Machine-learning estimates for possibly hypothetical materials (not first-principles results).

ML-r²SCAN+U gives Ba2MnSi2O7Cl (space group P4bm) an average electron effective mass of 3.8 m0. ML-r²SCAN+rVV10 gives Cs$_{2}$Cd$_{2}$Te$_{2}$S (space group C2/m) an average electron effective mass of 0.28 m0. ML-r²SCAN+rVV10 gives KInThCl$_{6}$ (space group P-31c) an average electron effective mass of 20.8 m0. ML-DFT (r2SCAN) gives NaPbAlF6 (space group P-31c) an average electron effective mass of 0.90 m0. ML-DFT (r2SCAN) gives LiScS$_{2}$ (space group R-3m) an average electron effective mass of 0.62 m0. ML-r²SCAN+rVV10 gives Li$_{3}$AtBr$_{2}$ (space group Cc) an average electron effective mass of 0.35 m0. ML-DFT (r2SCAN) gives Al$_{4}$Si$_{3}$O$_{12}$ (space group I4$_{1}$22) an average electron effective mass of 0.47 m0. ML-r²SCAN+rVV10 predicts that AgMn$_{2}$InTe$_{4}$ (space group I-42m) has an average electron effective mass of 0.58 m0. ML-DFT (r2SCAN) gives Ag$_{6}$Zn$_{3}$F$_{14}$ (space group P2$_{1}$) an average electron effective mass of 14.4 m0. ML-r²SCAN+U+rVV10 gives Tl$_{2}$LiMnCl$_{6}$ (space group C2/m) an average electron effective mass of 2.8 m0. ML-r²SCAN+rVV10 gives Tm6YP3S6 (space group P-31m) an average electron effective mass of 0.36 m0. ML-r²SCAN+rVV10 gives CsRaLiSb$_{2}$ (space group Cm) an average electron effective mass of 0.47 m0. ML-DFT (r2SCAN) gives Mg$_{2}$PtO$_{4}$ (space group Pbam) an average electron effective mass of 1.08 m0. ML-DFT (r2SCAN) predicts that LiTaAlAgO$_{5}$ (space group R-3c) has an average electron effective mass of 0.65 m0. ML-DFT (r2SCAN) gives CsNa2LiRhF7 (space group I-4) an average electron effective mass of 7.4 m0. ML-DFT (r2SCAN) predicts that Tl$_{3}$PS$_{4}$ (thallium tetrathiophosphate) (space group P6$_{3}$) has an average electron effective mass of 0.76 m0. ML-DFT (r2SCAN) gives Cs$_{4}$BaAu$_{6}$ (space group R-3c) an average electron effective mass of 0.62 m0. ML-DFT (r2SCAN) gives CeTh$_{4}$O$_{10}$ (space group R-3m) an average electron effective mass of 11.2 m0. ML-r²SCAN+rVV10 predicts that Sr$_{3}$SbAs (space group Pmmn) has an average electron effective mass of 0.41 m0. ML-r²SCAN+U predicts that monoclinic CdMoO₂(PO₄) (space group P2₁/c) has an average electron effective mass of 10.0 m0. ML-r²SCAN+rVV10 predicts that C$_{5}$As$_{4}$BrNO$_{3}$ (space group Pna2$_{1}$) has an average electron effective mass of 3.3 m0. ML-DFT (r2SCAN) predicts that Rb$_{6}$Si$_{10}$O$_{23}$ (space group P-62m) has an average electron effective mass of 0.53 m0. ML-DFT (r2SCAN) predicts that BaPdO$_{2}$ (space group Cmcm) has an average electron effective mass of 1.41 m0. ML-DFT (r2SCAN) gives Sr$_{2}$CaMoN$_{4}$ (space group Amm2) an average electron effective mass of 0.86 m0.